1. (010) magnesium dioxide surface (Cmmm): ML-DFT (r2SCAN) valence band maximum below the vacuum level 5.79 eV
2. glassy germanium titanium oxide (Ge0.52Ti0.48O2): ML-DFT (r2SCAN) (remark: a learned potential made the glass) predicted bandgap energy with band tails included 3.22 eV